{"compound": "CoAl(110) on SrO(001)", "method": "ML-r2SCAN+rVV10 with HSE06 band edges", "n-SBH [eV]": 2.65}
{"compound": "Fd-3m Lu2Sn2O7(110) on P-3m1 GeSe2(0001)", "method": "ML-r2SCAN+rVV10 with HSE06 band edges", "VBM of Lu2Sn2O7 relative to GeSe2 [eV]": -0.95}
{"compound": "AlGaAs2(001)/Nb3Ga interface", "method": "ML-r2SCAN meta-GGA", "γ_int [J/m2]": 0.60}
{"compound": "monoclinic AlAuZr2", "space_group": "C2/m, #12", "method": "ML-r2SCAN meta-GGA", "predicted Eg [eV]": 0.00}